Calculated results with some random noise added

| formula | symmetry | system | theory | remark | result |
|---|---|---|---|---|---|
| diamond-cubic Ge | Fd-3m | nearest-neighbor V_{Ge}–H_{i} pair | approximate DFT-HSE06 | - | complex binding energy ((V_{Ge}-H_{i})[3-] formed from V_{Ge}[2-] + H_{i}[-], positive means attraction) 1.59 eV |
| 2H-WSe2 | - | nearest-neighbor Nb_{W}–V_{W} pair | approximate DFT-HSE06 | - | complex binding energy (neutral pair from neutral constituents, positive means attraction) 0.5 eV |
| hexagonal La2O3 | - | nearest-neighbor F_{O}–Si_{La} pair | approximate DFT-HSE06 | some electrons of F_O–Si_La(-5) may be the host's own; F_O–Si_La(-5) may not be converged; the host may rearrange around F_O–Si_La(-5) | complex binding energy ((F_{O}-Si_{La})[5-] formed from F_{O}[-] + Si_{La}[-] + 3 e⁻, positive means attraction) 1.83 eV |
| monoclinic HfZrO4 | Pc | nearest-neighbor La_{Zr}–La_{Zr} pair, alloy with ordered site occupancy | approximate DFT-HSE06 | La_Zr–La_Zr(0) has rearranged away from the named sites; the host may rearrange around La_Zr–La_Zr(0) | complex binding energy ((La_{Zr}-La_{Zr})[0] formed from La_{Zr}[0] + La_{Zr}[0], positive means attraction) 0.86 eV |
| zinc-blende InP | F-43m | nearest-neighbor O_{P}–Zn_{In} pair | approximate DFT-HSE06 | - | complex binding energy (Fermi level at the conduction band minimum, positive means attraction) 0.88 eV |
| diamond cubic Si | Fd-3m | nearest-neighbor C_{i}–F_{i} pair | approximate DFT-HSE06 | - | complex binding energy (Fermi level at the conduction band minimum, positive means attraction) 1.84 eV |
| wurtzite ZnO | P63mc | N on O's site next to interstitial Li | approximate DFT-HSE06 | - | complex binding energy ((N_{O}-Li_{i})[0] formed from N_{O}[-] + Li_{i}[+], positive means attraction) 0.43 eV |
| α-quartz SiO2 | - | nearest-neighbor Mg_{Si}–Mg_{Si} pair | approximate DFT-HSE06 | Mg_Si–Mg_Si(-4) may not be converged; Mg_Si–Mg_Si can rearrange into a lower defect | complex binding energy (Fermi level at the conduction band minimum, positive means attraction) -2.93 eV |
| beta-Si3N4 | P63/m | Hf on Si's site next to Mg on Si's site | approximate DFT-HSE06 | - | complex binding energy ((Hf_{Si}-Mg_{Si})[2-] formed from Hf_{Si}[0] + Mg_{Si}[2-], positive means attraction) -0.06 eV |
| 4H-SiC | P6_3mc | vanadium incorporated on the Si sublattice paired with a F interstitial | approximate DFT-HSE06 | - | complex binding energy (neutral pair from neutral constituents, positive means attraction) 2.51 eV |
| zinc-blende AlAs | F-43m | nearest-neighbor V_{Al}–H_{i} pair | approximate DFT-HSE06 | v_Al–H_i can rearrange into a lower defect; v_Al can rearrange into a lower defect | complex binding energy ((V_{Al}-H_{i})[2-] formed from V_{Al}[-] + H_{i}[-], positive means attraction) 1.84 eV |
| orthorhombic HfO2 | Pca2_1 | nearest-neighbor Sr_{Hf}–V_{O} pair | approximate DFT-HSE06 | the host may rearrange around Sr_Hf–v_O(+2) | complex binding energy ((Sr_{Hf}-V_{O})[2+] formed from Sr_{Hf}[0] + V_{O}[2+], positive means attraction) 0.49 eV |
| C | Fd-3m | Si on C's site next to interstitial H | approximate DFT-HSE06 | Si_C–H_i(0) is lower with its parts further apart | complex binding energy ((Si_{C}-H_{i})[0] formed from Si_{C}[0] + H_{i}[0], positive means attraction) -0.27 eV |
| w-AlN | - | nearest-neighbor Ti_{Al}–Y_{Al} pair | approximate DFT-HSE06 | - | complex binding energy ((Ti_{Al}-Y_{Al})[0] formed from Ti_{Al}[0] + Y_{Al}[0], positive means attraction) 0.32 eV |
| zinc-blende GaP | F-43m | Cd on Ga's site next to N on P's site | approximate DFT-HSE06 | - | complex binding energy (neutral pair from neutral constituents, positive means attraction) 0.56 eV |
| monoclinic Ga2O3 | - | nearest-neighbor Ca_{Ga}–Li_{Ga} pair | approximate DFT-HSE06 | - | complex binding energy ((Ca_{Ga}-Li_{Ga})[0] formed from Ca_{Ga}[-] + Li_{Ga}[+], positive means attraction) 1.6 eV |
| zinc-blende SiGe | F-43m | nearest-neighbor F_{i}–H_{i} pair, alloy with ordered site occupancy | approximate DFT-HSE06 | F_i can rearrange into a lower defect | complex binding energy (neutral pair from neutral constituents, positive means attraction) 2.03 eV |
| alpha-GaN | - | nearest-neighbor Be_{Ga}–V_{N} pair | approximate DFT-HSE06 | - | complex binding energy (Fermi level at the conduction band minimum, positive means attraction) 0.93 eV |
| anatase (TiO2) | - | nearest-neighbor Y_{Ti}–Y_{Ti} pair | approximate DFT-HSE06 | - | complex binding energy ((Y_{Ti}-Y_{Ti})[-] formed from Y_{Ti}[-] + Y_{Ti}[0], positive means attraction) 0.16 eV |
| monoclinic InGaZnO4 | P2/m | nearest-neighbor Sn_{In}–V_{O} pair, alloy with ordered site occupancy | approximate DFT-HSE06 | - | complex binding energy (neutral pair from neutral constituents, positive means attraction) 0.07 eV |
| sapphire (Al2O3) | - | nearest-neighbor Ca_{Al}–Si_{Al} pair | approximate DFT-HSE06 | - | complex binding energy (neutral pair from neutral constituents, positive means attraction) 7.14 eV |
| molybdenite (MoS2) | P6_3/mmc | nearest-neighbor F_{S}–P_{S} pair | approximate DFT-HSE06 | - | complex binding energy ((F_{S}-P_{S})[-] formed from F_{S}[0] + P_{S}[-], positive means attraction) -0.21 eV |
| monoclinic ZrO2 | P21/c | Al on Zr's site next to Ta on Zr's site | approximate DFT-HSE06 | - | complex binding energy (neutral pair from neutral constituents, positive means attraction) 4.21 eV |
| α-quartz GeO2 | - | nearest-neighbor V_{O}–V_{O} pair | approximate DFT-HSE06 | - | complex binding energy (neutral pair from neutral constituents, positive means attraction) -0.64 eV |